Cs3AsS3 [P213] was studied in ML-HSE06, where its clamped-ion dielectric permittivity ε(∞) equals 3.4.